melt-quenched amorphous Zr-Sr-P-Al-O (cation ratio Zr:Sr:P:Al = 69:13:11:7) / ML-r2SCAN with HSE06's shift (remark: a learned potential made the glass; this method failed a lab check) / estimated Eg (Tauc): 5.30 eV
CoTaSi2 (Cmce, orthorhombic) / ML-r2SCAN / shear modulus of elasticity: 128 GPa
V4Ra3O13 (C2/c, monoclinic) / ML-r2SCAN (remark: without LO-TO splitting) / highest phonon wavenumber at q = 0 (without LO–TO splitting): 962 cm-1
tetragonal GeO2(100) deposited on GaP(110), coincidence cell 2 / ML-r2SCAN+rVV10 (remark: this method failed a lab check) / work of separation W_sep: 0.63 J/m^2
CaSi contact on Ge(110) / ML-r2SCAN with HSE06 band edges (remark: this method failed a lab check) / n-type Schottky barrier height: 0.56 eV
TlTh2Li2RbS6 (Cmcm, orthorhombic) / ML-r2SCAN and r2SCAN+rVV10 / high-frequency dielectric constant ε∞: 5.11
FeCd2SbO6 (P2_1/c, monoclinic), (210)-oriented surface / ML-r2SCAN / IP: 6.12 eV
Ba2N2Te (C2/c, monoclinic) / ML-r2SCAN+rVV10 / CBM effective mass: 0.95 m_0
YCaH5 (P2_1/c, monoclinic) / ML-r2SCAN / ε(0): 13.4
TaNa3S4 (P-43m, cubic), point defect Ta_Na / ML-r2SCAN+rVV10 with HSE06 band edges (remark: further charges may be stable) / (1+/0) thermodynamic transition level above the valence band edge: 2.36 eV
YGa contact on GaN(000-1) / ML-r2SCAN with HSE06 band edges (remark: this method failed a lab check) / n-type Schottky barrier height: 0.66 eV
L-Mg2NF, point defect O_F, in the growth that favours it most / ML-r2SCAN with HSE06 band edges (remark: further charges may be stable) / formation energy with the Fermi level at midgap: 0.84 eV